# ML estimates for known or invented materials (not first-principles results)

Compound  Symmetry  Theory  Electron band mass [mₑ]
monoclinic potassium tetraselenoantimonate (K3SbSe4)  #5  ML-r2SCAN+rVV10  0.9
Bi3InTa4O16  P1  ML-r2SCAN meta-GGA  1.8
monoclinic BaSr5Te6  #12  ML-r2SCAN+rVV10  0.4
monoclinic bismuth chloride oxide (BiOCl)  #14  ML-r2SCAN meta-GGA  0.6
HgCdPCl  Pna21  ML-r2SCAN+rVV10  0.26
tetragonal LiO6VWY  #86  ML-r2SCAN+U  5
triclinic H7K2O9P3  #2  ML-r2SCAN meta-GGA  3
rhombohedral Mg5O8  #166  ML-r2SCAN+U  1.7
triclinic H16O17STe2  #2  ML-r2SCAN+rVV10  0.9
trigonal NbO6SbSr  #163  ML-r2SCAN meta-GGA  1.0
triclinic Mg2MoSe3  #1  ML-r2SCAN+rVV10  0.8
tetragonal As2Be2I2Sn  #115  ML-HSE06 with spin-orbit coupling where it matters  0.3